The (101) facet of orthorhombic InGa2S3 (No. 58) (from the bulk band edges) was studied in ML-r²SCAN+rVV10, where its E_vac − E_VBM equals 5.58 eV.